Properties predicted by machine learning

Mo3P contact on InAs(110) by ML-r²SCAN -> interface energy 1.21 J/m²
Mg3NF3(100)/Cs2TeBr6(100) junction by ML-r2SCAN+rVV10 (remark: this method failed a lab check) -> work of separation 0.16 J/m²
YIr3Si2 [I4/m] by ML-r²SCAN -> formation energy -1.00 eV/atom
monolayer SnO on graphite by ML-r2SCAN+rVV10 -> unrelaxed work of separation 0.22 J/m²
Rh [Fm-3m], dilute Sn solute by ML-r²SCAN -> heat of solution from its element -0.70 eV
Bi7MoAuO14 [P21/m] by ML-r2SCAN+rVV10 -> mean linear thermal expansion at 300 K 10.0 ppm/K
Sn2Se3Pd [Pm] by ML-r2SCAN+rVV10 -> formation energy -0.44 eV/atom
Re [P63/mmc], dilute-limit Sr incorporation by ML-r²SCAN -> heat of solution from its element 5.72 eV
ZrNb2Ga2 [P4/mbm] by ML-r²SCAN -> plasma frequency 4.01 eV
In7GaBi2Au2Se24 [I-42m] by ML-r2SCAN+rVV10 -> electron effective mass 0.71 m_e
SrLaY2S4 [Im-3m] by ML-r²SCAN -> shear modulus 47.8 GPa
bilayer VSe4I by ML-r2SCAN+rVV10 (remark: this method failed a lab check) -> work of separation 0.274 J/m²